Output of a DFT surrogate for real and hypothetical materials.

Calculations on Ba6Ru2Ga [C2/m] with ML-DFT (r2SCAN) yield an atomization energy per atom of 3.13 eV/atom. Calculations on monoclinic PdZr39N40 [Cm, #8] with ML-DFT (r2SCAN) yield an atomization energy per atom of 7.11 eV/atom. Calculations on tetragonal Ca2Pt3Ga4Ge [P-4m2, #115] with ML-DFT (r2SCAN) yield an atomization energy per atom of 4.46 eV/atom. Calculations on tetragonal Y5CoHf4 [P4/mmm, #123] with ML-DFT (r2SCAN) yield an atomization energy per atom of 5.05 eV/atom. With ML-DFT (r2SCAN), we obtain for tetragonal Ba2Rh4CuIn3 [P-4m2, #115] an atomization energy per atom of 4.10 eV/atom. With ML-DFT (r2SCAN), we obtain for tetragonal YZrN2 [P4/mmm, #123] an atomization energy per atom of 6.82 eV/atom. Calculations on tetragonal La2GeCr5B2 [P4/mbm, #127] with ML-DFT (r2SCAN) yield an atomization energy per atom of 4.25 eV/atom. With ML-DFT (r2SCAN), we obtain for Ba3Bi2O6 [P-1] an atomization energy per atom of 4.71 eV/atom. With ML-DFT (r2SCAN), we obtain for AsIr3Ge4 [P63/m] an atomization energy per atom of 5.29 eV/atom. Calculations on monoclinic ScNbZn2Se5 [P2/m, #10] with ML-r2SCAN+rVV10 yield an atomization energy per atom of 4.11 eV/atom. Calculations on NiZnGe2 [P42/mnm] with ML-DFT (r2SCAN) yield an atomization energy per atom of 3.44 eV/atom. Calculations on tetragonal Pt3PdSe3 [I4mm, #107] with ML-DFT (r2SCAN) yield an atomization energy per atom of 4.36 eV/atom.